Surrogate-model predictions for possibly hypothetical materials.

ML-r2SCAN+rVV10 run on Cu (111) deposited on C54-type TiSi2 (111) (remark: this method failed a lab check) finished: work of interfacial separation per unit area = 2.8 J/m²
ML-DFT (r2SCAN) run on As2Cl4 [P2_1/c] finished: optical dielectric constant calculated with r2SCAN = 3.9
ML-DFT (r2SCAN) run on Sr2RhO3F [P4/nmm], at 300 K finished: lattice thermal conductivity without isotope scattering = 2.9 W/mK
ML-DFT-PBEsol run on Hf2KO2 [P4_2/nmc] finished: room-temperature resistivity = 31 μΩ·cm
ML-r2SCAN+rVV10 run on 88.7Nb2O5-11.3SrO glass (mol%) (remark: a learned potential made the glass) finished: formation energy per atom = -2.9 eV per atom
ML-r2SCAN+rVV10 with HSE06 band edges run on AlP (110) [F-43m] covered by CuSe2 (010) [Pnnm] (remark: this method failed a lab check) finished: electron injection barrier = 1.0 eV
ML-r2SCAN+rVV10 run on 88Al2O3-12Bi2O3 glass (mol%) (remark: a learned potential made the glass) finished: elastic modulus (E) = 139 GPa
ML-DFT (r2SCAN) run on Si0.72Ta0.21Ti0.07O1.164N0.627 glass (remark: a learned potential made the glass) finished: formation energy per atom = -2.2 eV per atom
an ML model of a dielectric-dependent hybrid + spin-orbit coupling run on junction between LaScO3 and NaSbO3, (001) orientation, at the in-plane lattice constant of AgSbO3 (remark: this method failed a lab check) finished: VBO (LaScO3 relative to NaSbO3) = 0.8 eV
ML-r2SCAN+rVV10 run on C18H28F4P4O10S2Zn [P-1], (3 0 1) slab, from the bulk band edges finished: ionization potential = 6.1 eV
ML-r2SCAN+rVV10 run on K15Y5Bi12PtSe34 [I4_1/a], neutral Se-site vacancy, Se-rich finished: defect formation enthalpy ΔH_f = 1.4 eV
ML-DFT (r2SCAN) run on LiGaB2O5 [Ima2] finished: static dielectric constant κ = 8
ML-r2SCAN+rVV10 run on Fm-3m KF(100) on Fm-3m Rb2PtCl6(100), fit 2 (remark: this method failed a lab check) finished: interface separation energy = 0.2 J/m²
ML-r2SCAN+rVV10 run on amorphous Ge52Zr34Hf14 oxide (remark: a learned potential made the glass) finished: mass density = 5.3 g/cm3
ML-DFT (r2SCAN) run on Ra3Gd2Bi6O19 [I4mm] finished: formation energy from the elements = -1.9 eV per atom
ML-hybrid DFT (HSE06) run on MgSnO2 [Pca21] finished: ion-clamped dielectric constant = 4.4
ML-DFT (r2SCAN) run on Pt2Au3Zn4 [C2/m] finished: predicted band gap E_g = 0.0 eV
ML-r2SCAN+rVV10 run on Ga2Cu2BiTeS2 [P-1] (remark: without LO-TO splitting) finished: maximum zone-center phonon frequency (no LO-TO splitting) = 330 1/cm
ML-r2SCAN+rVV10 run on Ca2PbSnSe4 [R-3m] finished: predicted band gap E_g = 1.3 eV
ML-r2SCAN+rVV10 run on amorphous Sb9Te91 (remark: a learned potential made the glass) finished: elastic modulus (E) = 20 GPa
ML-DFT (r2SCAN) run on CoAs2O6 [P-4], (1 1 0) slab, from the bulk band edges finished: ionization potential = 7.9 eV
ML-r2SCAN+rVV10 run on amorphous Ga6Te86In8 (remark: a learned potential made the glass) finished: elastic modulus (E) = 21 GPa
ML-DFT (r2SCAN) run on Sc3Se2As2 [C2/m], (2 0 1) slab finished: work function Φ = 4.8 eV
ML-HSEsol run on Ga15TcOC15 [Cm] finished: formation energy from the elements = 0.1 eV per atom